Estimates, from a fitted model

# ML-estimated elastic constant C12 [GPa]; ML-estimated enthalpy of formation [eV/atom]; ML-estimated average atomic volume [Å³ per atom]; ML-estimated Debye temperature [K]; ML-estimated bulk modulus [gigapascals]
Ga23N6 is 54 -0.11 16.72 320 77
Nb3Au0.38Pt0.62 is 120 -0.29 17.35 300 223
Fe5.46Ni1.54 is 120 0.00 12.07 400 133
K9Zr6N11 is 42 -1.03 18.86 340 63
P0.8Co6.27Ru0.05W0.88 is 170 -0.14 11.25 440 235
SrLiF3 is 42 -3.83 11.68 470 79
Mg3Ga2Ge3O12 is 110 -2.45 10.28 590 155
LiBrO3 is 19 -0.74 13.27 320 30.4
YbHg4 is 37 -0.36 23.8 130 49.3
Fe0.95Ni0.05 is 130 0.02 11.81 450 153
Ta0.1Fe0.9 is 100 -0.05 12.38 410 165
Sr2ReO4 is 80 -2.63 13.91 420 141
AuPt (Pm-3m) is 210 0.04 15.82 200 226
BaTlCdHCl4 is 18 -1.53 26.2 150 22.7
C0.9975Cu0.0025 is 130 -0.03 5.74 2200 435
Ni3.04Al0.88Ta0.0768N0.0032 is 150 -0.40 11.42 460 182